Surrogate-model predictions

Formula	Theory	Remark	Result
ZrSi (210)/Sn (100) interface	ML-r2SCAN+rVV10	this method has passed no lab check, and failed one on pairs that react	ideal work of separation (W_sep) 1.6 J m⁻²
P63/mmc CaIn2P2(0001) on Cmcm BaPdS2(010)	ML-r2SCAN+rVV10	-	separation work 0.9 J m⁻²
I4/mmm Pt2Si(100) on Fm-3m Au(100)	ML-r2SCAN+rVV10	-	separation work 2.7 J m⁻²
Fm-3m TiN (100) with a Fd-3m PrPt2 (100) overlayer	ML-r2SCAN+rVV10	-	separation work 1.8 J m⁻²
Cmcm TiSi2 (010) with a Fm-3m La (100) overlayer	ML-r2SCAN+rVV10	-	separation work 2.8 J m⁻²
Pm-3m ZrIr3(111) on P63/mmc GaS(0001)	ML-r2SCAN+rVV10	this method failed a lab check: work of separation	separation work 1.2 J m⁻²
R-3m PdCoO2(01-12) on Cmc21 Sr2Nb2O7(010)	ML-r2SCAN+rVV10	this method failed a lab check: work of separation	separation work 0.8 J m⁻²
Ima2 Ba2In2O5(100) on Pbcn Rh2S3(100)	ML-r2SCAN+rVV10	-	separation work 1.7 J m⁻²
I4_1md NbP (001) with a Pnma Pt2Ge3 (201) overlayer	ML-r2SCAN+rVV10	-	separation work 3.8 J m⁻²
I41/a SrMoO4(001) on P4/nmm AgLaOS(001)	ML-r2SCAN+rVV10	-	separation work 0.6 J m⁻²
Cmc21 K2Se3(010) on P4/nmm WO3(001)	ML-r2SCAN+rVV10	-	separation work 0.5 J m⁻²
I4/mmm Pt2Si (100) with a P4/mbm V3B2 (201) overlayer	ML-r2SCAN+rVV10	-	separation work 4.2 J m⁻²
P-4m2 HgCdTe2 (100) [zincblende (110)] with a P4_2/nmc ZrO2 (101) overlayer	ML-r2SCAN+rVV10	-	separation work 0.5 J m⁻²
RuSi (110)/Rh (111) interface	ML-r2SCAN+rVV10	this method has passed no lab check, and failed one on pairs that react	ideal work of separation (W_sep) 4.6 J m⁻²
P2/c YTaO4 (11-1) with a Fm-3m CaO (100) overlayer	ML-r2SCAN+rVV10	-	separation work 1.1 J m⁻²
R-3m KNdS2 (0001) with a P6/mmm TaB2 (0001) overlayer	ML-r2SCAN+rVV10	this method failed a lab check: work of separation	separation work 0.7 J m⁻²
I4/mmm Sr2ZnN2 (001) with a Pm-3m NbIr3 (110) overlayer	ML-r2SCAN+rVV10	this method failed a lab check: work of separation	separation work 2.9 J m⁻²
F-43m BAs (111)B with a P4/mmm TiAl (001) overlayer	ML-r2SCAN+rVV10	this method failed a lab check: work of separation	separation work 3.9 J m⁻²
Pnnm CuSe2 (010) with a Pm-3m YB6 (111) overlayer	ML-r2SCAN+rVV10	-	separation work 1 J m⁻²
Fm-3m HgPo(110) on Pm-3m LaZn(110)	ML-r2SCAN+rVV10	-	separation work 2.1 J m⁻²
Fd-3m Bi2Ru2O7(100) on Fm-3m KCl(100)	ML-r2SCAN+rVV10	this method failed a lab check: work of separation	separation work 0.5 J m⁻²
I4/mmm MoSi2 (001) with a Fm-3m Cu (110) overlayer	ML-r2SCAN+rVV10	-	separation work 3.2 J m⁻²
Pm-3m TaIr3 (111) with a P4/mcc TaTe4 (100) overlayer	ML-r2SCAN+rVV10	-	separation work 1.8 J m⁻²
P4_2/nmc Zn3P2 (001) with a P4/nmm ZrS (001) overlayer	ML-r2SCAN+rVV10	this method failed a lab check: work of separation	separation work 0.5 J m⁻²